Neural-network predictions for real and hypothetical materials (not calculations):

formula & space group & method & limiting efficiency of a 0.5-micrometre-thick solar cell based on the direct absorption spectrum [%] \\
\hline
Ga$_{5}$La$_{3}$Ac$_{2}$O$_{15}$ & R$\bar{3}$, #148 & ML-r²SCAN shifted to the HSE06 gap & 0 \\